Estimates from a network trained on simulations for real and hypothetical materials (not calculations)

* As1 P1 [P63mc]: ML-r2SCAN ionic dielectric constant ε_ion 0.208
* Cs16 Li8 Nb1 Sb16 Ti7 [R-3m]: ML-r2SCAN and r2SCAN+rVV10 ionic dielectric constant ε_ion 4.30
* Al1 Be1 N4 P1 Zn1 [P21/c]: ML-r2SCAN and HSE06 ionic dielectric constant ε_ion 4.7
* NaHgAuS2 [Cmme]: ML-r2SCAN and r2SCAN+rVV10 ionic dielectric constant ε_ion 6.8
* O6 Sc2 Sr1 Ti1 [R3]: ML-r2SCAN ionic dielectric constant ε_ion 19.8
* Ca4 Sn1 Te5 [I4/mmm]: ML-r2SCAN ionic dielectric constant ε_ion 29.4
* BaNa2SnF8 [P2/m]: ML-r2SCAN ionic dielectric constant ε_ion 5.2
* Al1 Mn1 O6 Sb1 [P-31c]: ML-r2SCAN+U and PBEsol+U ionic dielectric constant ε_ion 8.7
* calcium chloride [R-3m]: ML-r2SCAN+U+rVV10 and HSE06 ionic dielectric constant ε_ion 2.77
* Ge1 Se5 Sr4 [I4]: ML-r2SCAN and r2SCAN+rVV10 ionic dielectric constant ε_ion 22.5
* NaPb2(PO4)3 [R-3]: ML-r2SCAN ionic dielectric constant ε_ion 6.3
* C2H6S2 [P21/c]: ML-r2SCAN and r2SCAN+rVV10 ionic dielectric constant ε_ion 0.60
* Cr1 Mg1 O10 Si4 [P-1]: ML-r2SCAN+U and HSE06 ionic dielectric constant ε_ion 2.96
* CuH10C10P2O2N [C2]: ML-r2SCAN and r2SCAN+rVV10 ionic dielectric constant ε_ion 0.66
* H3 La1 O6 Zr3 [R3m]: ML-r2SCAN ionic dielectric constant ε_ion 18.9
* LaFe3F12 [R-3c]: ML-r2SCAN ionic dielectric constant ε_ion 6.9
* Pu2O(VO4)2 [P2221]: ML-r2SCAN+U and HSE06 ionic dielectric constant ε_ion 9.6
* RbNaTh3Ti3S13 [C2/c]: ML-r2SCAN ionic dielectric constant ε_ion 13.6
* ordered MgTe0.5Se0.5 [R3m]: ML-r2SCAN and r2SCAN+rVV10 ionic dielectric constant ε_ion 2.35
* Cu1 Gd2 K1 Se4 [Cmcm]: ML-r2SCAN and PBEsol ionic dielectric constant ε_ion 7.9
* Ca3CrSbO7 [I4mm]: ML-r2SCAN+U and HSE06 ionic dielectric constant ε_ion 14.7
* strontium zinc oxide [Pmc21]: ML-r2SCAN ionic dielectric constant ε_ion 8.0
* Mn2 O6 Sn1 [P-31m]: ML-r2SCAN+U and HSE06 ionic dielectric constant ε_ion 10.1
* B1 N2 Na3 [P21/c]: ML-r2SCAN ionic dielectric constant ε_ion 4.33